Machine-learning estimates, not calculations

We ran ML-hybrid DFT (HSE06) on a missing Ga atom paired with a Li-on-Ga substitution in monoclinic Ga₂O₃ and found that its E_bind (positive = bound) for (Li_Ga-V_Ga)′ from Li_Ga′′ + V_Ga• is 1.05 eV.
We ran ML-predicted hybrid DFT (HSE06) on interstitial vanadium paired with a Sc-on-Be substitution in bromellite (BeO) and found that its E_bind (positive = bound) for neutral pair from neutral constituents is 3.03 eV.